Predictions of a model fitted to DFT for materials that may not exist (not calculations)

ML-r²SCAN run on Ga2BaGeS6 in C2/c finished: ε_elec from r2SCAN = 5.00
ML-r2SCAN and r2SCAN+rVV10 run on NiTbSb in F-43m finished: electronic contribution to the dielectric constant = 16.7
ML-r²SCAN run on Bi4Sr3BaSe8F4 in P1 finished: ε_elec from r2SCAN = 9.2
ML-r²SCAN run on K4Al2C5N10 in C2/m finished: ε_elec from r2SCAN = 2.78
ML-r²SCAN run on Ga32O47S in C2 finished: ε_elec from r2SCAN = 3.84
ML-r²SCAN run on CaSrBaAs2P4 in P-1 finished: electronic contribution to the dielectric constant = 8.8
ML-r²SCAN run on NbLi3O4 in I-43m finished: electronic contribution to the dielectric constant = 3.75
ML-r²SCAN run on BeLi6Te4 in P63mc finished: electronic contribution to the dielectric constant = 5.03
ML-r²SCAN run on InY3Te6 in Cmc21 finished: ε_elec from r2SCAN = 9.2
ML-HSE run on ScTiV2O6 in P-1 finished: electronic contribution to the dielectric constant = 5.96
ML-HSE run on Hg3O2 in Cc finished: electronic contribution to the dielectric constant = 6.45
ML-r2SCAN+U and HSE06 run on Mo3Sc2S9O3 in P21 finished: electronic contribution to the dielectric constant = 6.53
ML-r²SCAN run on GaAuMg2Se5 in Cmc21 finished: ε_elec from r2SCAN = 8.3
ML-r²SCAN run on CoZnSe2O7 in Fmmm finished: ε_elec from r2SCAN = 3.77
ML-HSE run on GaAsO3 in Cm finished: electronic contribution to the dielectric constant = 3.57
ML-HSE run on BaTeO3 in P21/c finished: electronic contribution to the dielectric constant = 3.37